Rough figures, taken from calculations and perturbed at random

crystal & space group & case & theory & result \\
\hline
4H-SiC & - & 1NN complex of one Ga atom in place of a host Si atom with one B atom in place of a host C atom & approximate HSE06 & energy of the -1/-2 transition above the valence band top 1.95 eV \\
alpha-Al2O3 & R-3c & C on O's site next to N on O's site & approximate HSE06 & E(0/-1) − E_VBM 3.7 eV \\